Surrogate-model predictions

compound & theory & remark & work of separation [J/m²] \\
\hline
Cmcm ZrTe5(010) on P63/mmc BaAgP(0001) & ML-estimated r2SCAN+rVV10 & this method failed a lab check: work of separation & 0.6 \\
Fm-3m Ac(100) on Cmcm YSi(001) & ML-estimated r2SCAN+rVV10 & - & 1.7 \\
CoAl(110) on LiGaO2(100) (β-NaFeO2 structure) & ML-estimated r2SCAN+rVV10 & this method failed a lab check: a work of adhesion's change between two substrates & 2 \\
Fm-3m Al(110) on Fm-3m Ca(110) & ML-estimated r2SCAN+rVV10 & - & 1.7 \\